Estimated by a model fitted to DFT

crystal & functional & remark & work of separation [J/m²] \\
\hline
Ir3Si(001) on Bi2Te2S(0001) & ML-r2SCAN+rVV10 & this method failed a lab check: work of separation & 1.42 \\
R-3m As(0001) on P212121 BeO2H2(001) & ML-r2SCAN+rVV10 & this method failed a lab check: work of separation & 0.23 \\
YbHg(110) on FeSn(0001) & ML-r2SCAN+rVV10 & - & 2.09 \\
Pm(0001) on CuSbS2(001) & ML-r2SCAN+rVV10 & this method failed a lab check: work of separation & 3.19 \\
Mo(110) on YZn(111) & ML-r2SCAN+rVV10 & - & 3.29 \\
Ga(111) on PtGe2(010) & ML-r2SCAN+rVV10 & - & 1.88 \\
LiTl(111) on Pt(110) & ML-r2SCAN+rVV10 & - & 3.52 \\
I4/mcm Ta2Ni(101) on Fm-3m Al(111) & ML-r2SCAN+rVV10 & - & 4.53 \\
Dy(10-11) on Mg(0001) & ML-r2SCAN+rVV10 & - & 1.67 \\
Pm-3m HoRh(110) on P-3m1 NiTe2(0001) & ML-r2SCAN+rVV10 & - & 2.04 \\
AuZn(111) on Co2MnSi(111) & ML-r2SCAN+rVV10 & - & 3.31 \\
Nb3Au(110) on KNdS2(10-14) & ML-r2SCAN+rVV10 & this method failed a lab check: work of separation & 1.59 \\
Cu(111) on Cu2SiSe3(010) & ML-r2SCAN+rVV10 & this method failed a lab check: work of separation & 1.57 \\
SrWO4(001) on BeAl2O4(101) & ML-r2SCAN+rVV10 & - & 1.52 \\
VN(100) on CuScS2(11-20) & ML-r2SCAN+rVV10 & this method failed a lab check: work of separation & 0.86 \\
ScPd3(100) on CdF2(111) & ML-r2SCAN+rVV10 & this method failed a lab check: work of separation & 1.55 \\
Ag(110) on Cu(111) & ML-r2SCAN+rVV10 & - & 2.35 \\
PtCoO2(0001) on Sn(100) & ML-r2SCAN+rVV10 & - & 4.18 \\
TiW(110) [bcc (110)] on SiGe(110) & ML-r2SCAN+rVV10 & this method failed a lab check: work of separation & 3.49 \\
Pmmn Cu3Ge(100) on Pm-3m Ti3AlC(111) & ML-r2SCAN+rVV10 & - & 3.39 \\
Im-3m V(111) on P42/nmc ZrO2(101) & ML-r2SCAN+rVV10 & this method failed a lab check: work of separation & 2.38 \\
P63/mmc InGaO3(10-12) on R-3m Sr2NI(10-11) & ML-r2SCAN+rVV10 & - & 0.96 \\
Ti5Al2C3(0001) on CaAl4O7(110) & ML-r2SCAN+rVV10 & this method failed a lab check: work of separation & 2.35 \\
Ir(001) on MgCO3(10−14) (calcite structure) & ML-r2SCAN+rVV10 & this method failed a lab check: a work of adhesion's change between two substrates & 0.65 \\